At the ML-hybrid DFT (HSE06) level, Sr2Ca3Ta6Rh4 (space group P1) shows an estimated energy gap of 0.00 eV.